tetragonal TiMnO₄ (titanium manganese oxide) (space group I4₁/a, #88), (112) facet by ML-r²SCAN+rVV10 => ionization energy 7.27 eV
CuV2O6 (space group P42/mnm), (100) surface by ML-r²SCAN+U => ionization energy 7.64 eV
AgAlSe2 (space group I-42d), (110) surface by ML-DFT-r2SCAN => ionization energy 6.08 eV
PbVTeO6 (space group P-31c), (10-10) surface by ML-DFT-r2SCAN => ionization energy 5.23 eV
monoclinic ZnAl₂S₄ (zinc aluminum sulfide) (space group Pm, #6), (11-2) facet by ML-r²SCAN+rVV10 => ionization energy 6.40 eV
tetragonal Li₂In₅Bi₆O₁₂F₁₁(102) surface (space group P4/nmm, #129) by ML-DFT-r2SCAN => ionization energy 6.10 eV
tetragonal MgHgS₂ (magnesium mercury sulfide) (space group P-4m2, #115), (114) facet by ML-DFT-r2SCAN => ionization energy 6.27 eV
hexagonal LiHfO₂ (lithium hafnium oxide) (space group P6₃/mmc, #194), (0001) facet by ML-r²SCAN+U => ionization energy 1.95 eV
rhombohedral Zn₃Te₂Pd₃Se₁₁O₂(10-10) surface (space group R3c, #161) by ML-r²SCAN+rVV10 => ionization energy 5.53 eV
AlGe4C4As (space group R3m), (11-20) surface by ML-DFT-r2SCAN => ionization energy 5.17 eV
orthorhombic NaFeGeO₄(102) surface (space group Pnma, #62) by ML-DFT-PBEsol => ionization energy 5.28 eV
Rb4Hg3ZnIn4Te12 (space group C2/c), (010) surface by ML-DFT-r2SCAN => ionization energy 4.80 eV
tetragonal Cs₂KSbCl₆(100) surface (space group I4/m, #87) by ML-r²SCAN+rVV10 => ionization energy 5.99 eV
Mg2Sb2Te5 (space group P-3m1), (10-12) surface by ML-r²SCAN+rVV10 => ionization energy 4.82 eV
monoclinic Ni₅B₁₂P₁₂S₅(311) surface (space group C2/m, #12) by ML-DFT-r2SCAN => ionization energy 5.28 eV
cubic Li₂MgCl₄ (lithium magnesium chloride) (space group Fd-3m, #227), (310) facet by ML-DFT-r2SCAN => ionization energy 7.63 eV
orthorhombic Y₂V₂SeS₇(100) surface (space group Amm2, #38) by ML-r²SCAN+rVV10 => ionization energy 6.22 eV
orthorhombic BiBS₃(100) surface (space group Pnma, #62) by ML-DFT-r2SCAN => ionization energy 6.04 eV
orthorhombic SeO₂(100) surface (space group Pbca, #61) by ML-DFT-r2SCAN => ionization energy 6.92 eV
orthorhombic ZnPdScF₇ (zinc palladium scandium fluoride) (space group C222₁, #20), (011) facet by ML-DFT-r2SCAN => ionization energy 7.53 eV
Ba2Ti3MnSeO10 (space group Pnma), (100) surface by ML-DFT-r2SCAN => ionization energy 4.19 eV
Ba3SrSnPt3O12 (space group Cmcm), (010) surface by ML-r²SCAN+rVV10 => ionization energy 3.05 eV
Ag5SiO4 (space group Pnnm), (100) surface by ML-DFT-PBEsol => ionization energy 5.52 eV
cubic Fr₂S (francium sulfide) (space group Fm-3m, #225), (111) facet by ML-DFT-r2SCAN => ionization energy 2.48 eV
Sb2SiSe5 (space group Cmc21), (010) surface by ML-r²SCAN+rVV10 => ionization energy 5.52 eV
tetragonal BaSO₄(102) surface (space group I-42m, #121) by ML-DFT-r2SCAN => ionization energy 6.52 eV
monoclinic C₈H₇N₃O₃(021) surface (space group Cc, #9) by ML-r²SCAN+rVV10 => ionization energy 5.81 eV
Na3SnAl4Se6 (space group C2/m), (31-1) surface by ML-r²SCAN+rVV10 => ionization energy 4.64 eV
monoclinic Ga₂O₂(SeO₃) (space group P2₁/c, #14), (100) facet by ML-DFT-r2SCAN => ionization energy 7.32 eV
monoclinic SrAcGaTiTe₆(221) surface (space group C2/m, #12) by ML-DFT-r2SCAN => ionization energy 5.08 eV
tetragonal K₂Ni₆O₇ (potassium nickel oxide) (space group P4₂/mnm, #136), (100) facet by ML-DFT-r2SCAN => ionization energy 3.08 eV
orthorhombic Li₇Al₃Ge₃Pb₂Se₁₈(101) surface (space group Pnna, #52) by ML-r²SCAN+rVV10 => ionization energy 5.44 eV